{"formula": "NaCaIn4N4", "sg": "#10", "xc": "ML-DFT-r2SCAN", "estimated band gap [eV]": 0.4}
{"formula": "amorphous (HfO2)0.87(B2O3)0.13", "xc": "ML-DFT-r2SCAN", "remark": "a learned potential made the glass", "static dielectric constant": 16}
{"formula": "chalcopyrite BeGeP2", "case": "(110) surface, from the bulk band edges", "xc": "ML-DFT-HSE06", "ionization potential [eV]": 5.8}
{"formula": "Ga(010)/fluorite-structured ThO2(111)", "xc": "ML-r2SCAN+rVV10 with HSE06 band edges", "electron barrier [eV]": 2.5}
{"formula": "film of cubic perovskite RbCaF3(100) on chalcopyrite MgGeP2(001)", "xc": "ML-r2SCAN+rVV10 with HSE06 band edges", "valence offset (film less substrate) [eV]": -4.8}
{"formula": "BeGeN2", "sg": "Pna21", "case": "Be on Ge's site, in the growth that favours it most", "xc": "ML-r2SCAN with HSE06 band edges", "remark": "further charges may be stable", "formation energy with Fermi level in mid gap [eV]": 1.5}
{"formula": "PtAu4", "sg": "#229", "case": "(211) surface", "xc": "ML-RPBE", "adsorption energy of H by RPBE [eV]": -0.2}
{"formula": "lanthanum orthoantimonate", "sg": "#82", "xc": "ML-r2SCAN+U", "shear modulus [GPa]": 19}
{"formula": "BiAl(BO3)2", "sg": "#5", "xc": "ML-DFT-HSE06", "estimated band gap [eV]": 5.6}
{"formula": "Ca2NbWO6", "sg": "P21/c", "case": "(11-2) surface", "xc": "ML-DFT-r2SCAN", "surface energy [J/m2]": 1.4}
{"formula": "Zn0.375Cd0.625Se/Al0.8125Ga0.1875Sb on GaSb(001)", "xc": "ML-HSE06 + SOC", "remark": "this method failed a lab check", "electron barrier from the first layer into the second [eV]": 1.1}
{"formula": "YMg2Ir4", "sg": "#71", "xc": "ML-DFT-r2SCAN", "estimated band gap [eV]": 0.0}
{"formula": "KIrSe2", "sg": "#166", "xc": "ML-r2SCAN+rVV10", "bulk modulus [GPa]": 67}
{"formula": "Ba4P3", "sg": "P31m", "xc": "ML-r2SCAN+rVV10", "shear modulus [GPa]": 14}
{"formula": "Pd3B contact to c-BN(001)", "xc": "ML-DFT-r2SCAN", "interface energy [J/m²]": 4.3}
{"formula": "film of cubic SrF2(110) on tetragonal ZnGa2Te4(001), coincidence cell 2", "xc": "ML-r2SCAN+rVV10 with HSE06 band edges", "valence offset (film less substrate) [eV]": -5.4}